Surrogate-model predictions for materials that may not exist (not calculations).

We ran ML-r2SCAN on Pa₂SnSb₃ (P4̄m2, No. 115) and found that its ρ is 10 g cm⁻³.
When GeMnH₂Cl₈ (C2/m, No. 12) is calculated with ML-r²SCAN+U+rVV10 shifted to the HSE06 gap, the birefringence Δn at long wavelengths is 0.11.
We ran ML-r²SCAN+rVV10 shifted to the HSE06 gap on P₂₈H₂₆N₄O₈ (P1̄, No. 2) and found that its direct absorption coefficient at 589 nm is 0 per μm.
We ran ML-r²SCAN+rVV10 shifted to the HSE06 gap on GaGeBr (Cmcm, No. 63) and found that its RI at 589 nm is 2.9.
When La(HCO₂)₃ (R3m, No. 160) is calculated with ML-r²SCAN shifted to the HSE06 gap, the RI at 589 nm is 1.7.
We ran ML-r2SCAN on FeCoPd (Imma) and found that its energy of the lowest non-ferromagnetic order relative to the ferromagnetic state is 75 meV per magnetic atom.
We ran ML-r²SCAN+U and HSE06 on KLiMnO2 (Cccm) and found that its intensity of the strongest infrared line is 526 km/mol.
We ran ML-r2SCAN on Ca₄Ga₂Al (R3̄m, No. 166) (remark: probably metallic, and in good metals electrons carry most of the heat) and found that its lower limit of lattice thermal conductivity is 0.63 W/(m·K).
We ran ML-r2SCAN on Ag4SbTe (P4/mmm) and found that its bulk-to-shear modulus ratio is 4.7.
We ran ML-r2SCAN on Ti₄VN₄ (I4/m, No. 87) and found that its energy of the lowest non-ferromagnetic order relative to the ferromagnetic state is -17 meV per magnetic atom.
When Fe₂Ni₆Sb (Fm3̄m, No. 225) is calculated with ML-r2SCAN, the Young's modulus (Y) is 163 GPa.
When Ca₂OCl₂ (R3̄m, No. 166) is calculated with ML-r²SCAN+rVV10 shifted to the HSE06 gap, the Abbe number Vd is 44.
When KVSb₂Se₆ (P2₁/c, No. 14) is calculated with ML-r²SCAN+rVV10, the E(VB) − E(VB−1) is 0.02 eV.
We ran ML-r2SCAN on La₅Ga₃AgSnRu₄ (P1̄, No. 2) and found that its lightness (L*) is 77.
When amorphous 45.8Al₂O₃-33.3HfO₂-15.8Nb₂O₅-5La₂O₃ (mol%) is calculated with ML-r²SCAN+rVV10 (remark: a learned potential made the glass), the mean bond distance is 1.98 Å.
We ran ML-r2SCAN on Ni6GeSb (P-6m2) and found that its ρ is 10 g cm⁻³.